| compound | space group | method | stiffness coefficient c66 [GPa] |
|---|---|---|---|
| Cd2MgO6 | P4_2/mnm, No. 136 | ML-DFT-r2SCAN | 69.7 |
| Si6Os3Rh5W7 | C2/m, No. 12 | ML-DFT-r2SCAN | 150.2 |
| NiRu3Zn4 | Pmmm, No. 47 | ML-DFT-r2SCAN | 120.8 |
| ScTaO4 | Amm2, No. 38 | ML-DFT-r2SCAN | 84.3 |
| BaGaLuSe4 | P2_1/m, No. 11 | ML-r²SCAN+rVV10 | 21.7 |
| Zn2In3Ba2 | P-1, No. 2 | ML-DFT-r2SCAN | 19.1 |
| Cr3Pt2 | I4/mmm, No. 139 | ML-DFT-r2SCAN | 82.6 |
| Lu15ScSe24 | C2, No. 5 | ML-DFT-r2SCAN | 31.4 |
| S2Ru3Ga | P4/mmm, No. 123 | ML-DFT-r2SCAN | 106.5 |
| La3V2TaP6 | C2/m | ML-DFT-r2SCAN | 66.6 |
| HfCr4Al8 | I4/mmm, No. 139 | ML-DFT-r2SCAN | 81.7 |
| ScRu2Ga2 | I4/mmm | ML-DFT-r2SCAN | 85.9 |
| Cu2BaZn2 | P4/mbm, No. 127 | ML-DFT-r2SCAN | 17.6 |
| CaGe2P2 | P42mc | ML-DFT-r2SCAN | 31.1 |
| CoSbTe | P2_1/c, No. 14 | ML-DFT-r2SCAN | 75.6 |
| V6Zn5Ga | P2/m, No. 10 | ML-DFT-r2SCAN | 91.0 |
| Se3Po5 | P1, No. 1 | ML-DFT-r2SCAN | 12.8 |
| La3GaAlSi2 | Imm2, No. 44 | ML-DFT-r2SCAN | 62.2 |
| NiAu4 | Fmmm | ML-DFT-r2SCAN | 36.0 |
| Ho3Pt2Ge4 | C2/m | ML-DFT-r2SCAN | 63.7 |
| Re2O5(SO4)2 | Pba2, No. 32 | ML-r²SCAN+rVV10 | 20.0 |
| Ca2CoNiSn4 | Amm2, No. 38 | ML-DFT-r2SCAN | 60.9 |
| MgBeTe2 | P4/n | ML-r²SCAN+rVV10 | 12.0 |
| Fe2SnAs | P4_2/mmc, No. 131 | ML-DFT-r2SCAN | 40.7 |